Approximate values from a learned model for materials that may not exist

When YCoMgO4 [I-4c2] is calculated with ML-DFT-r2SCAN, the minimum lattice thermal conductivity is 1.8 W/m-K.

When La4Ag2S [C2/m] is calculated with ML-DFT-r2SCAN (remark: probably metallic, and in good metals electrons carry most of the heat), the minimum lattice thermal conductivity is 0.38 W/m-K.

We ran ML-DFT-r2SCAN on Ag2MnLa8 [C2/m] (remark: probably metallic, and in good metals electrons carry most of the heat) and found that its minimum lattice thermal conductivity is 0.31 W/m-K.

We ran ML-DFT-r2SCAN on PdRuMo2 [I4/mmm] (remark: probably metallic, and in good metals electrons carry most of the heat) and found that its minimum lattice thermal conductivity is 1.2 W/m-K.

We ran ML-DFT-r2SCAN on Rh2Ce3 [R-3] (remark: probably metallic, and in good metals electrons carry most of the heat) and found that its minimum lattice thermal conductivity is 0.38 W/m-K.

We ran ML-DFT-r2SCAN on ZnHf [P4/nmm] (remark: probably metallic, and in good metals electrons carry most of the heat) and found that its minimum lattice thermal conductivity is 0.67 W/m-K.

When CdO2 [C2/c] is calculated with ML-DFT-r2SCAN, the minimum lattice thermal conductivity is 1.0 W/m-K.

When Ba2Te3 [C2/m] is calculated with ML-DFT-r2SCAN, the minimum lattice thermal conductivity is 0.26 W/m-K.

When Sc2Ba2Si2S [P-1] is calculated with ML-r²SCAN+rVV10 (remark: probably metallic, and in good metals electrons carry most of the heat), the minimum lattice thermal conductivity is 0.57 W/m-K.

We ran ML-DFT-r2SCAN on Ca3LuNbGe4O15 [Pm] and found that its minimum lattice thermal conductivity is 1.5 W/m-K.

We ran ML-DFT-r2SCAN on LaAcO2Se [I4mm] and found that its minimum lattice thermal conductivity is 0.60 W/m-K.

When Hf5Ta2Al3Ni20 [F-43m] is calculated with ML-DFT-r2SCAN (remark: probably metallic, and in good metals electrons carry most of the heat), the minimum lattice thermal conductivity is 1.2 W/m-K.